Properties predicted by machine learning for possibly hypothetical materials (not simulated directly)

According to ML-r2SCAN+rVV10, amorphous Ti60Al22Hf18 oxide (remark: a learned potential made the glass) has a dens. of 4.96 g/cc.

According to ML-r2SCAN+rVV10, C<sub>22</sub>H<sub>14</sub>Br<sub>2</sub>F<sub>4</sub>N<sub>6</sub>O<sub>2</sub>Na in #5 has a hole effective mass m<sub>p</sub>* of 12.4 m_e.

At the ML-r2SCAN meta-GGA level, HfPbS<sub>4</sub> in #140 shows a predicted band gap E<sub>g</sub> of 0.20 eV.

At the ML-r2SCAN meta-GGA level, CuHfSi in #139 shows a predicted band gap E<sub>g</sub> of 0.00 eV.

At the ML-r2SCAN+D3 level, amorphous Sb12Ge32S43Se13 (remark: a learned potential made the glass) shows a predicted bandgap energy with band tails omitted of 1.75 eV.

According to an ML model of the study of adsorption in HSE06 (starting from r2SCAN's structures), the (10-12) surface of MnPtGa in P63/mmc has a HSE06 adsorption energy of CH<sub>3</sub> of 0.67 eV.

At the ML-r2SCAN, quasi-harmonic to first order level, SnMg<sub>4</sub>Hf<sub>3</sub>O<sub>12</sub> in #15 shows a direction-averaged linear expansion coefficient α<sub>L</sub>(300 K) computed with the r2SCAN functional of 6.0 10⁻⁶/K.

According to ML-r2SCAN meta-GGA, Zn<sub>2</sub>Rh<sub>5</sub>Ni<sub>2</sub> in #12 has a plasma energy of 3.55 eV.

At the ML-r2SCAN meta-GGA level, the (211) face of NbCu<sub>3</sub>P<sub>4</sub> in #215 shows an E<sub>ads</sub>(O) from r2SCAN of -0.57 eV.

At the ML-r2SCAN meta-GGA level, the (11-2) face of YSi<sub>4</sub>B<sub>18</sub>C in #12 shows a surface energy per unit area of 2.47 J m-2.

According to ML-r2SCAN+rVV10, amorphous Ti51Sn28Hf12Ga9 oxide (remark: a learned potential made the glass) has a tensile modulus of 127 GPa.

According to ML-r2SCAN meta-GGA, BiRu<sub>2</sub>Y<sub>6</sub> in #71 has a shear modulus μ of 28.7 GPa.